Estimates, from a fitted model

For each compound: ML-estimated bandgap [eV]; ML-estimated volume per atom [Å³]
Ba₂GaTbTe₅: 1.08 34.8
GaO₉SbTb₄: 3.87 14.24
Nb₉O₃₂Os₄Rb₃: 1.71 14.27
NaO₁₂SmV₄: 2.71 13.95
Sn₀.₁Pb₀.₉S: 0.51 26.0
CsZrAgS3: 1.80 25.3
Cu₂Na₇O₆: 1.35 13.71
Be₂O₄Pb: 2.76 10.08
Cs₀.₉K₀.₁GeI₃: 1.63 43.0
Tl₀.₉Cs₀.₁Se: 0.99 29.9
SrBr₀.₂I₁.₈: 5.25 39.8
Sr₀.₈Ca₀.₂Se: 3.67 29.3
S₅SiTb₂: 2.66 21.2
Ag₆As₄Hg₃S₁₂: 2.05 22.2
CsYZn0.99Fe0.01Se3: 2.39 29.9
KNdO₄Ti: 3.94 13.97
Be₃.₈₄Ba₀.₁₆Si₂O₉H₂: 7.98 9.05
In₀.₁₅₉Al₀.₃₇₁Ga₀.₃₇Lu₀.₁As: 1.49 23.7
Zn₂Ti₀.₀₈Ta₀.₉₂N₃: 2.68 12.53
P₂RbS₆Sb: 2.85 25.4
Rb2RhLiBr6: 1.86 29.6
Ho3In2S7I: 2.19 24.4
calcium peroxide (C2/c, #15): 5.14 12.16
MgAg2GeS4 (I-4): 2.68 22.0